Estimates for ideal, clean interfaces

compound & theory & remark & result \\
\hline
Ho (10-11)/SrAg5 (10-10) junction & ML-predicted r²SCAN+rVV10 & - & work of separation per unit area 2.44 J/m² \\
LaTe (100)/HfSi2 (010) junction & ML-predicted r²SCAN+rVV10 & - & work of separation per unit area 1.91 J/m² \\
ScF3 (110)/CuCrO2 (1-102) junction & ML-predicted r²SCAN+rVV10 & - & work of separation per unit area 0.88 J/m² \\
Ag (100)/CuInS2 (110) junction & ML-predicted r²SCAN+rVV10 & this method failed a lab check: work of separation & work of separation per unit area 1.11 J/m² \\
PtTe2 (0001)/Ag (111) junction & ML-predicted r²SCAN+rVV10 & - & work of separation per unit area 1.08 J/m² \\
I4/mmm MoSi2(001) on P-421c Pd4S(001) & ML-predicted r²SCAN+rVV10 & - & work of separation per unit area 4.53 J/m² \\
Fm-3m LaS(100) on Im-3m Cr(110) & ML-predicted r²SCAN+rVV10 & - & work of separation per unit area 1.77 J/m² \\
Mg(0001) on IrO2(101) (rutile structure) & ML-predicted r²SCAN+rVV10 & this method has passed no lab check, and failed one on pairs that react & interface separation energy 4.02 J/m² \\
Ta (110)/orthorhombic CsPbBr3 (010) junction & ML-predicted r²SCAN+rVV10 & this method failed a lab check: work of separation & work of separation per unit area 1.59 J/m² \\
FeNi3 (110)/Tc (10-11) junction & ML-predicted r²SCAN+rVV10 & - & work of separation per unit area 5.4 J/m² \\
ThNi2 (10-10)/HgCdO2 (11-1) junction & ML-predicted r²SCAN+rVV10 & this method failed a lab check: work of separation & work of separation per unit area 4.25 J/m² \\
YPt3 (110)/Be (0001) junction & ML-predicted r²SCAN+rVV10 & - & work of separation per unit area 4.44 J/m² \\
Cr (111)/Li2Se (111) junction & ML-predicted r²SCAN+rVV10 & this method failed a lab check: work of separation & work of separation per unit area 1.53 J/m² \\
Hf (0001)–baddeleyite-structured ZrO2 (−111) interface & ML-predicted r²SCAN+rVV10 & this method failed a lab check: a work of adhesion's change between two substrates & interface separation energy 2.43 J/m² \\
Pd (111)/Rb2Se (111) junction & ML-predicted r²SCAN+rVV10 & this method failed a lab check: work of separation & work of separation per unit area 0.93 J/m² \\
R-3m KErTe2(11-20) on C2/m Sc2Si2O7(110) & ML-predicted r²SCAN+rVV10 & - & work of separation per unit area 0.59 J/m² \\
cubic La (111)/AlNbO4 (20-1) junction & ML-predicted r²SCAN+rVV10 & this method failed a lab check: work of separation & work of separation per unit area 2.27 J/m² \\
PrH2 (111)/Ag (100) junction & ML-predicted r²SCAN+rVV10 & - & work of separation per unit area 1.42 J/m² \\
MoB (001)/FeRh (100) junction & ML-predicted r²SCAN+rVV10 & - & work of separation per unit area 5.24 J/m² \\
Y3Ge5 (011)/YPd3 (100) junction & ML-predicted r²SCAN+rVV10 & - & work of separation per unit area 3.27 J/m² \\
Ti8C5 (01-12)/LiI (100) junction & ML-predicted r²SCAN+rVV10 & this method failed a lab check: work of separation & work of separation per unit area 0.55 J/m² \\
Bi (0001)–CaMoO4 (001) interface & ML-predicted r²SCAN+rVV10 & this method failed a lab check: a work of adhesion's change between two substrates & interface separation energy 0.27 J/m² \\
P6/mmm NdGa2(0001) on Pnma BiF3(101) & ML-predicted r²SCAN+rVV10 & this method failed a lab check: work of separation & work of separation per unit area 3.7 J/m² \\
LaZn5 (10-10)/ZrTe (10-10) junction & ML-predicted r²SCAN+rVV10 & - & work of separation per unit area 1.35 J/m² \\